Rough figures, taken from calculations and perturbed at random

Q: What does approximate DFT-HSE06 give for diffusion of interstitial sodium in rhombohedral lanthanum aluminum oxide (1+ charge state)?
A: The 3D migration barrier is 0.9 eV.

Q: What does approximate DFT-r2SCAN give for diffusion of interstitial boron in zinc-blende cadmium(II) telluride (1+ charge state)?
A: The 3D migration barrier is 0.83 eV.

Task: estimate the approximate DFT-r2SCAN result for La migration by the vacancy mechanism in AlN (P63mc) (wurtzite, on Al's site, paired with a vacancy of Al, charge -3).
Answer: E_mig within the (0 0 1) plane 3.26 eV

Q: What does approximate DFT-r2SCAN give for diffusion of interstitial nitrogen in fcc iridium?
A: The 3D migration barrier is 2.64 eV.

Q: What does approximate DFT-r2SCAN give for diffusion of interstitial indium in orthorhombic disilicon dinitride oxide (1+ charge state)?
A: The migration energy barrier along the [0 0 1] direction is 1.66 eV.

Q: What does approximate DFT-r2SCAN give for Hf migration by the interstitial mechanism in InGaZnO4 (P2/m) (ordered crystalline, charge +4) (remark: In r2SCAN a form with the displaced host atom further from the guest, or the host further rearranged, lies up to 0.9 eV below the lowest compact form)?
A: The migration energy barrier along the [0 1 0] direction is 1.43 eV.

Q: What does approximate DFT-r2SCAN give for diffusion of interstitial ruthenium in θ-aluminium oxide (1+ charge state, unpaired electrons: 1)?
A: The migration energy barrier along the [0 1 0] direction is 0.97 eV.

Task: estimate the approximate DFT-r2SCAN result for diffusion of interstitial tin in monoclinic hafnium dioxide (4+ charge state).
Answer: E_mig within the (-1 0 2) plane 2.26 eV